Ag12Fe5Li8 in Im-3m, no. 229 by ML-r²SCAN -> B0 67 GPa
YSO (Y2SiO5) in P21/c, no. 14, N_O by ML-r2SCAN with HSE06 band edges (remark: further charges may be stable) -> ε(-/0) − Ev 2.22 eV
W(110) in contact with SnO2(100) by ML-r2SCAN+rVV10 with HSE06 band edges -> ΦBn -0.46 eV
CdLi2SnTe4 in I-4, no. 82 by ML-r2SCAN+rVV10 -> ΔEf -0.63 eV per atom
BaGa2Mg6 in P4/mmm, no. 123, neutral Vac_Ba, Ba-rich chemical potentials by ML-r²SCAN -> energy of formation 3.14 eV
Pm-3m TmIn3(100) on C2/c LuNbO4(010) by ML-r2SCAN+rVV10 with HSE06 band edges (remark: this method failed a lab check; 4f levels left out) -> ΦBn 0.49 eV
barium sulfate (BaSO4) in Cmcm, no. 63, (100) facet, from the bulk band edges by ML-HSE -> valence band maximum below the vacuum level 8.01 eV
calcium (Ca) in P4132, no. 213, isolated Ga solute atom by ML-r²SCAN -> solution energy E_sol (elemental solute reference) -0.56 eV
sodium monophosphide (NaP) in P21/c, no. 14 by ML-r²SCAN (remark: without LO-TO splitting) -> highest-frequency Γ mode without LO–TO splitting 389 cm-1
Pt(001) in contact with ZrN(110) by ML-r2SCAN+rVV10 (remark: this method failed a lab check) -> work of interfacial separation per unit area 4.33 J m⁻²
Ba2In3Pd4 in Cmce, no. 64, (112) facet by ML-r²SCAN -> surface energy γ 0.74 J m⁻²
BiLa3O7 in P-1, no. 2 by ML-r²SCAN (remark: without LO-TO splitting) -> highest-frequency Γ mode without LO–TO splitting 624 cm-1
strontium pyroantimonate (Sr2Sb2O7) in P-3m1, no. 164 by ML-r²SCAN -> static εr 12.4
a-Ga37As23Se40 by ML-r2SCAN with HSE06's shift (remark: a learned potential made the glass; this method failed a lab check) -> predicted Tauc optical gap 1.43 eV
Co3Te4Zn in I-42m, no. 121 by ML-r²SCAN -> B0 51.5 GPa
Cu6Pt15Ta12W2 in P2, no. 3 by ML-r²SCAN -> B0 257 GPa